Estimated by a model fitted to DFT

ML-r²SCAN+rVV10 gives Ga(010) on Ta-ended Ta2AlC(0001) (211 MAX structure) (remark: this method has passed no lab check, and failed one on pairs that react) an interfacial work of separation of 3.8 J m-2.
ML-r²SCAN+rVV10 gives the Fe(110)–LaGaO₃(010) (orthorhombic perovskite type) interface (remark: this method failed a lab check: a work of adhesion's change between two substrates) an interfacial work of separation of 2.3 J m-2.
ML-r²SCAN+rVV10 gives Cmcm TaB(111) on Imm2 Cu2GeTe3(010) an interfacial work of separation of 1.9 J m-2.
ML-r²SCAN+rVV10 predicts that ZnAl₂S₄(111)/CaH₂(001) has an interfacial work of separation of 1.4 J m-2.
ML-r²SCAN+rVV10 gives Pm(0001)/hexagonal ZnS(101̄0) [4H polytype] (remark: this method failed a lab check: work of separation) an interfacial work of separation of 2.1 J m-2.
ML-r²SCAN+rVV10 predicts that Ti₃B₄(001)/trigonal La₂O₃(0001) (remark: this method failed a lab check: work of separation) has an interfacial work of separation of 1.9 J m-2.
ML-r²SCAN+rVV10 gives Ta₂Si(112)/InGaO₃(101̄2) (remark: this method failed a lab check: work of separation) an interfacial work of separation of 2.8 J m-2.
ML-r²SCAN+rVV10 predicts that the Co(0001)–YVO₄(110) (zircon type) interface (remark: this method failed a lab check: a work of adhesion's change between two substrates) has an interfacial work of separation of 1.2 J m-2.
ML-r²SCAN+rVV10 predicts that LaB₆(111)/RbO(011) (remark: this method failed a lab check: work of separation) has an interfacial work of separation of 0.4 J m-2.
ML-r²SCAN+rVV10 predicts that MnIr(101)/NbPd₃(001) has an interfacial work of separation of 4.5 J m-2.
ML-r²SCAN+rVV10 predicts that F-43m NiMnSb(100) on P21/c Ag2SiS3(001) (remark: this method failed a lab check: work of separation) has an interfacial work of separation of 1.5 J m-2.
ML-r²SCAN+rVV10 predicts that VH₂(111)/hexagonal Co(101̄1) has an interfacial work of separation of 3.6 J m-2.